The (100) surface of AgTe2 [Pa-3] was studied in ML-r2SCAN+rVV10, where its surface energy equals 0.37 J/m2.
Within ML-DFT (r2SCAN), the Dy5AsO5 (100) surface [No. 12] is found to have a surface energy of 0.88 J/m2.
Within ML-DFT (r2SCAN), the Al2Si4O11 (100) surface [No. 2] is found to have a surface energy of 0.47 J/m2.
Within ML-DFT (r2SCAN), the (110) surface of K3Au5Tl [Imma] is found to have a surface energy of 0.43 J/m2.
The (100) surface of FrAl5S8 [C2/m] was studied in ML-DFT (r2SCAN), where its surface energy equals 0.33 J/m2.
Within ML-DFT (r2SCAN), the (105) surface of YMn4In4Al4 [I4/mmm] is found to have a surface energy of 1.12 J/m2.
Within ML-DFT (r2SCAN), the BaEuMgBi2 (110) surface [No. 36] is found to have a surface energy of 0.56 J/m2.
the Tb3Cu3N4 (110) surface [No. 220] was studied in ML-DFT (r2SCAN), where its surface energy equals 1.50 J/m2.
Within ML-r2SCAN+rVV10, the K2CO3 (10-1) surface [No. 11] is found to have a surface energy of 0.38 J/m2.
the Sr2InTaO6 (311) surface [No. 225] was studied in ML-DFT (r2SCAN), where its surface energy equals 1.42 J/m2.
The (110) surface of V6InSn [Pm-3] was studied in ML-DFT (r2SCAN), where its surface energy equals 1.99 J/m2.
the Ba2OsO6 (041) surface [No. 9] was studied in ML-r2SCAN+U, where its surface energy equals 0.50 J/m2.